Surrogate-model predictions

compound	method	remark	work of separation [J/m²]
R-3c Ti2O3(0001) on I4/mcm Ta2Si(112)	estimated r²SCAN+rVV10	-	3.31
P42/nmc Nb4O5(100) on P21/c PrCuS2(001)	estimated r²SCAN+rVV10	this method failed a lab check: work of separation	2.08